The ML-estimated atomic volume of CsAgUO3 is usually quoted as 20.1 Å³.